Surrogate-model predictions

According to ML-estimated HSE06 hybrid DFT, a defect pair of a magnesium-on-hafnium substitution and a cobalt interstitial in monoclinic HfO2 (space group P2_1/c) has a binding energy of the complex (> 0 is attractive) for n-type limit, EF = Ec of 0.21 eV.

According to ML-estimated HSE06 hybrid DFT, a defect pair of a copper-on-titanium substitution and a niobium-on-titanium substitution in rutile (TiO2) (remark: shallow levels aren't counted) has a transition level ε(0/-1) measured from the VBM of 1.18 eV.

According to ML-estimated HSE06 hybrid DFT, a defect pair of a nitrogen-on-sulfur substitution and a beryllium interstitial in 2H-MoS2 has a binding energy of the complex (> 0 is attractive) for neutral pair from neutral constituents of 2.67 eV.

At the ML-estimated HSE06 hybrid DFT level, a defect pair of a chlorine-on-oxygen substitution and a cobalt interstitial in ceria (CeO2) (space group Fm-3m) (remark: shallow levels aren't counted) shows a transition level ε(+6/+5) measured from the VBM of 0.03 eV.